# Learned estimates of DFT results

YZn2MoO6 [P2_1, #4], neutral O-site vacancy, O-rich
functional: ML-r2SCAN
energy of formation: 4.31 eV

Ca2Y3ScPaN7 [P-1]
functional: ML-r2SCAN
B0: 155 GPa

CaAg4P4S3O24 [P3, #143]
functional: ML-r2SCAN
εs: 8.0

C9H10F6O5 [P21], O migration by the vacancy mechanism, charge: 2, path: the easiest
functional: ML-r2SCAN+rVV10 on a learned potential's paths
barrier height for migration: 0.85 eV

Ca4InGeN2 [Amm2, #38]
functional: ML-r2SCAN
formation energy per atom: -0.82 eV atom⁻¹

CdPtF6(01-1) slab [P-1, #2], from the bulk band edges
functional: ML-r2SCAN
VBM depth below vacuum: 8.76 eV

AgBiP2S6 (2L)
functional: ML-r2SCAN+rVV10
remark: this method failed a lab check
reversible work of separation per unit interface area: 0.267 J m⁻²

Mg14Al8Ga5Ag8Sn [I4/m]
functional: ML-r2SCAN
estimated band gap: 0.00 eV

I41/amd Mo2N(001) on Cc Ga2Se3(010), fit 2
functional: ML-r2SCAN+rVV10 with HSE06 band edges
remark: this method failed a lab check
barrier height ΦBn: 0.86 eV

PbTiO3/Sr0.5Ca0.5Sn0.75Ge0.25O3 heterojunction, (001) orientation, at the in-plane lattice constant of SrTiO3
functional: an ML model of a dielectric-dependent hybrid with spin–orbit coupling
remark: this method failed a lab check
barrier height for electrons going from PbTiO3 to Sr0.5Ca0.5Sn0.75Ge0.25O3: 0.42 eV

Rb2CuTaSe4 [Fddd, #70]
functional: ML-r2SCAN
hole mass: 2.21 m_e

Fm-3m ScN(100) on P63mc GaN(0001)A
functional: ML-r2SCAN+rVV10 with HSE06 band edges
barrier height for holes going from ScN to GaN: 1.44 eV